{"compound": "Rb2HgSnBr4", "space_group": "C2/m, monoclinic", "method": "ML-r²SCAN+rVV10", "estimated min. direct gap (incl. SOC) [eV]": 2.36}